Estimates for ideal, clean interfaces

{"formula": "orthorhombic strontium zirconate (001)/half-Heusler VFeSb(110) interface", "xc": "surrogate r2SCAN+rVV10", "work of separation [J/m²]": 2.17}
{"formula": "P63/mmc Mo2GaC(10-10) on Cmcm BaZnOS(110)", "xc": "surrogate r2SCAN+rVV10", "remark": "this method failed a lab check: work of separation", "work of separation [J/m²]": 1.54}
{"formula": "hexagonal ruthenium(0001)/CsCl-type NdCd(111) interface", "xc": "surrogate r2SCAN+rVV10", "work of separation [J/m²]": 3.5}
{"formula": "gold(001)/quartz-structured germanium dioxide (0001)", "xc": "surrogate r2SCAN+rVV10", "remark": "this method failed a lab check: a work of adhesion's change between two substrates", "work of separation [J/m²]": 0.43}
{"formula": "trigonal silver subfluoride (01-11)/cubic SnF3(100) interface", "xc": "surrogate r2SCAN+rVV10", "remark": "this method failed a lab check: work of separation", "work of separation [J/m²]": 0.5}
{"formula": "Fm-3m CoSi2(110) on Pm-3m ErMg(111)", "xc": "surrogate r2SCAN+rVV10", "work of separation [J/m²]": 3.3}
{"formula": "cubic zinc aluminate (100)/tetragonal zinc tin phosphide (100) interface", "xc": "surrogate r2SCAN+rVV10", "work of separation [J/m²]": 1.58}
{"formula": "zinc-blende zinc telluride (111)A/orthorhombic germanium monosulfide (100) interface", "xc": "surrogate r2SCAN+rVV10", "work of separation [J/m²]": 0.32}